ML-r2SCAN predicts that the Co-Ni-Au compound Co4Ni15Au (P4/mmm, #123) has an unscreened plasma frequency of 5.76 eV. ML-HSE06 predicts that the francium strontium fluoride Fr2SrF4 (I4/mmm, #139) has an estimated VBM–CBM gap of 7.05 eV. ML-r2SCANh gives the lithium radium titanium oxide Li2Ra6Ti16O39 (C2/m, #12) (remark: without LO-TO splitting) a highest phonon wavenumber at q = 0 (without LO–TO splitting) of 919 cm-1. ML-r2SCAN+rVV10 predicts that Cu(111) on Ta2C(01−11) (anti-CdI2 structure) (remark: this method failed a lab check) has a work of interfacial separation per unit area of 3.41 J m-2. ML-r2SCAN predicts that CdTe(001) covered by FeNi has an interfacial energy γ of 1.97 J m-2. ML-r2SCAN+rVV10 with HSE06 band edges gives cubic BP(110) deposited on cubic Ge(111), fit 4 a valence-band edge of BP above that of Ge of -0.85 eV. ML-r2SCAN+rVV10 predicts that the lanthanum zirconium selenide La2ZrSe5 (Pnma, #62) (remark: without LO-TO splitting) has a highest phonon wavenumber at q = 0 (without LO–TO splitting) of 231 cm-1. ML-r2SCAN gives amorphous La63Al28Si5Ti4 oxide (remark: a learned potential made the glass) a formation energy of -3.45 eV per atom. ML-r2SCAN+U predicts that Na3PO3S (R3c, #161) has an E_form of -2.08 eV per atom. ML-HSE06 gives CuKCsPO4(001) surface (P212121, #19) (from the bulk band edges) a VBM depth below vacuum of 4.09 eV. ML-HSE06 gives Ba7Mn5TeO16 (I-42m) an estimated VBM–CBM gap of 2.75 eV. ML-r2SCAN+U gives the lutetium gallium cobalt oxide Lu2GaCoO6 (Pnma, #62) an estimated VBM–CBM gap of 2.53 eV.